Neural-network predictions for materials that may not exist (not simulated directly).

ML-hybrid DFT (HSE06) gives the magnesium indium titanium oxide Mg₄In₃Ti₈O₂₄ (No. 3) a predicted band gap of 0.49 eV.